Output of a DFT surrogate for real and hypothetical materials (not first-principles results)

ML-r2SCAN run on tetragonal Pr-Mn-Sn compound PrMn₂Sn₂ [No. 139] finished: modulus of elasticity = 89 GPa
ML-r2SCAN run on SrNi2 [Fd-3m], (100) surface finished: isotropic part of the surface stress tensor (positive for tension) = 1.47 N/m
ML-r2SCAN run on orthorhombic Nb-Zr-Rh compound Nb₂ZrRh [No. 40] finished: visible transmittance T_vis at a film thickness of 10 nm = 13.0 %
ML-r2SCAN run on tetragonal barium manganese niobium oxide (Ba₄Mn₃NbO₁₂) [No. 133] finished: Weiss constant θ = 363 K
ML-r2SCAN with HSE06 band edges run on orthorhombic calcium silver bismuth sulfide (Ca₂AgBiS₄) [No. 42], Sr-for-Ag substitution (SrAg), at the allowed chemical potentials that minimize its formation energy (remark: further charges may be stable) finished: charge-state +1 formation energy (EF at the VB maximum) = -0.49 eV
ML-r2SCAN+rVV10 with HSE06 band edges run on film of tetragonal CdZnTe₂(001) [zincblende (100)] on monoclinic ScTaO₄(010) finished: CBO (CdZnTe₂ − ScTaO₄) = -0.75 eV
ML-r2SCAN run on monoclinic Ag₇InK₂SnSr₆ [No. 12] finished: ρ × λ (worst axis) = 53 ×10⁻¹⁶ Ω m²
ML-r2SCAN run on hexagonal Al₃CCo₉Ir₆W₅ [No. 189] finished: square root of the mean-square Fermi velocity = 2.18 ×10⁵ m/s